Estimates, from a fitted model

# ML-estimated elastic stiffness constant C13 [GPa]; ML-estimated Young's modulus E [gigapascals]; ML-estimated energy of formation [eV/atom]
AlCO₃ 61 211 -2.4
CeGeBO₅ 91 178 -2.9
Mg3CCl3F4 18.0 46.0 -2.6
LiH₃F₄ 15.7 30.4 -2.1
Ce₀.₁Zr₀.₉O₂ 79 211 -3.8
La₀.₉Nd₀.₁FeAsO₀.₈₅ 58 112 -1.9
F₂ 2.73 8.9 -0.22
P3̄c1 Na₂Si₄O₉ 52 154 -3.0
I4/mmm NbB₃ 140 513 -0.60
SnBrCl 12.9 24.2 -1.0
Gd₂Sb 34.7 83 -1.0
TmP₂ 51 141 -1.1
Nd₀.₅Y₀.₅ 21.0 47.8 -0.06
Ga₀.₈₈Sc₀.₁₂N 110 238 -0.9
KSmTe2 17.8 43.3 -1.6
Rh₀.₁₅Mg₀.₈₅ 31.4 72 -0.20
Ni0.1Co0.9 139 217 -0.02
P6₃/mcm Ce₅Sb₃ 22.8 75 -1.1
BaNd₀.₉₄Y₀.₀₆FeCuO₅.₀₈ 73 163 -2.4
S₉F₈ 6.2 10.4 -0.9
Eu0.5Tb0.5B2 45.1 245 -0.61